amorphous Ta₂₃.₂Zr₄.₈Zn₂.₁O₆₉.₈ / ML-r2SCAN (remark: a learned potential made the glass) / zero-frequency dielectric constant: 19.6
amorphous LaGeSe (atomic ratio La:Ge:Se = 22:22:56) / ML-r2SCAN (remark: a learned potential made the glass) / zero-frequency dielectric constant: 20.5
amorphous Sr₄₂.₁Y₆.₃O₅₁.₆ / ML-r2SCAN (remark: a learned potential made the glass) / zero-frequency dielectric constant: 14.2
amorphous Si₂₃.₂Zn₇La₄.₈Y₁.₈O₆₃.₂ / ML-r2SCAN (remark: a learned potential made the glass) / zero-frequency dielectric constant: 8.3